Properties predicted by machine learning for known or invented materials

the Au31InS16(01-12) surface in No. 166 was studied in ML-r²SCAN, where its specific surface energy equals 0.42 J m⁻².
Within ML-r²SCAN, the NbB5O10(011) surface in No. 14 is found to have a specific surface energy of 0.44 J m⁻².
Within ML-r²SCAN, the SrIn3Ta4O12(01-18) surface in No. 166 is found to have a specific surface energy of 0.91 J m⁻².
Within ML-r²SCAN, the LiTaN2(102) surface in No. 122 is found to have a specific surface energy of 2.01 J m⁻².